Estimates, from a fitted model

# ML-estimated work function Φ [electronvolts]; ML-estimated Debye temperature Θ_D [kelvins]; ML-estimated thermal conductivity [W/mK]
Sr₀.₇La₀.₃B₆, 2.53 820 24
ReGd₃S₇, 4.74 280 1.4
LaCoTe2.982Fe0.01, 4.72 200 1.4
Nd₀.₄₁Gd₀.₅₉Zn₆ (space group Pm3̄m, No. 221), 4.07 330 21
Mg₂Sr₅As₅F, 3.35 280 1.2
AgHfCsS₃, 3.44 190 0.61
Cd₆Gd, 4.13 200 27
Hf₄N, 3.75 270 20
Zn₃Cu₂, 4.52 410 100
AgErBaSe₃, 4.26 210 1.0
GdO₆, 5.27 260 1.9
Ga₄Nd, 3.97 290 20
Nb₀.₉₈V₀.₀₂Ru, 4.34 320 20
CH₆NTeCl₃ (space group Pc, No. 7), 5.09 180 1.0
InSiTe, 4.67 200 5.8
La0.7Ca0.3B6, 2.63 810 53
Nb₃.₂Hf₀.₈C₂.₆₈, 3.72 530 30
Sr0.67Ca0.33B6, 2.90 820 20
Ir0.1TeSb0.9Cl, 5.22 160 0.8
GeTe₂S₆ (space group R3, No. 146), 5.38 190 1.4
ZrN₀.₈₁₉Cu₀.₀₉₁, 3.15 520 18
MnZrGe, 3.88 410 5.9
PrO0.1174B5.7526, 3.03 680 67
NiYb, 2.93 200 24